* PbSnTe2 (P4/mmm), H interstitial: an ML model of the study of a defect (r2SCAN+rVV10, against HSE06's band edges) (remark: further charges may be stable) energy of formation of the defect with the Fermi energy at the gap centre, in the growth limit that favours it 1.6 eV
* CoTeO4 (Pnma): ML-r2SCAN+U and HSE06 optical dielectric constant 3.9
* rhombohedral Sb(0001)/orthorhombic Zn2SnO4(001) [spinel (100)]: ML-r2SCAN+rVV10 with HSE06 band edges (remark: this method failed a lab check) n-type Schottky barrier height 0.5 eV
* cubic ScPd3(110)/orthorhombic BaSiN2(010): ML-r2SCAN+rVV10 with HSE06 band edges (remark: this method failed a lab check) n-type Schottky barrier height 2.5 eV
* K2U2O7 (P2_1/c), (100) surface plane, from the bulk band edges: ML-DFT-HSE06 E_vac − E_VBM 4.7 eV
* Ga2Ni2PtRh3 (P-4): ML-DFT-r2SCAN ΔHf -0.4 eV/atom
* Bi2O2(TeO3) (P63/m): ML-r2SCAN+rVV10 predicted energy gap 2.7 eV
* NbV2W (Fm-3m): ML-DFT-r2SCAN plasma frequency ωp 7.1 eV
* tetragonal Pr2O2Te(103)/tetragonal SnO2(101) interface, coincidence cell 3: ML-r2SCAN+rVV10 (remark: this method failed a lab check) work of separation W_sep 1.6 J/m2
* BaxPb1−xHfO3 (x = 0.5)/SrSnxTi1−xO3 (x = 0.25) interface on a (001) PbZr0.25Ti0.75O3 substrate: an ML model of a dielectric-dependent hybrid with spin–orbit coupling (remark: this method failed a lab check) hole barrier from Ba0.5Pb0.5HfO3 into SrSn0.25Ti0.75O3 0.6 eV
* tetragonal ThOS(001) grown on cubic NaF(100), coincidence cell 2: ML-r2SCAN+rVV10 with HSE06 band edges hole barrier from ThOS into NaF 2.3 eV
* HfSnSi2O7 (C2), Al atom occupying a Sn lattice site, in the growth that favours it most: ML-r2SCAN with HSE06 band edges (remark: further charges may be stable) formation energy with the Fermi level at midgap 2.2 eV
* Mo(110)/wurtzite-type ZnO(11−20) stack: ML-r2SCAN+rVV10 with HSE06 band edges n-type Schottky barrier height -0.2 eV
* Na3Mg2NpS6 (C2/m): ML-DFT-r2SCAN static k value 13
* Mg(0001)/TaN-terminated ε-Fe2N-type Ta2N(11−21) stack: ML-r2SCAN+rVV10 (remark: this method failed a lab check) work of separation W_sep 2.3 J/m2
* Al2SiO5 (Pnma): ML-DFT-r2SCAN static k value 7